Estimates, from a fitted model

# ML-estimated low-frequency dielectric constant; ML-estimated volume per atom [Å³]; ML-estimated band-gap energy [electronvolts]; ML-estimated heat of formation [eV per atom]; ML-estimated bulk modulus [GPa]
BaLa2PdO5 [P4/mbm]: 27.9, 15.44, 2.7, -2.96, 121
Yb2GeO5: 11.8, 13.29, 4.3, -3.16, 122
Sr2MnTi2O7: 34.8, 12.73, 2.4, -3.20, 131
ZnGa2O3.7N0.3: 9.3, 11.29, 4.0, -2.02, 168
La2GeSeO4: 17.0, 16.67, 2.9, -2.97, 103
NdFe3O6: 19.6, 11.96, 1.9, -2.25, 158
CePb6ClO7: 26.3, 20.2, 2.4, -1.66, 35.6
Ba2Mg0.99Zn0.01WO6: 18.2, 13.29, 3.6, -3.02, 137
YbH5S2O8: 6.6, 10.77, 3.9, -1.63, 34.6
Ca2AlO2N: 13.4, 13.33, 4.3, -2.65, 112
Sr3Ta5NO14: 51, 13.18, 3.0, -3.12, 165
Sr2NiSi2O7: 8.4, 13.62, 5.0, -3.01, 105
SiHBrO5: 5.7, 12.42, 5.2, -1.17, 31.8
NdTa2BiO8: 49.1, 13.50, 3.4, -2.90, 142
LiMnAsO4: 8.8, 11.60, 3.8, -1.98, 87
LiDy3Br10: 9.0, 29.8, 4.8, -2.11, 21.5
RbInAs2O7: 8.2, 15.30, 4.1, -1.73, 55
HCaBrO: 7.5, 17.58, 6.2, -2.22, 31.2
LaO2: 16.4, 14.99, 4.5, -3.27, 146
Ca4CeGe3O12: 12.8, 13.67, 3.7, -2.89, 105
KScCr2O8: 8.9, 15.57, 2.4, -2.27, 30.7
EuTiNbO6: 33.8, 12.20, 3.5, -3.29, 160
Ba3Mg0.9Cu0.1Nb2O9: 33.0, 13.66, 3.2, -3.21, 135
LaK(TeO4)2: 11.9, 14.79, 3.5, -1.94, 77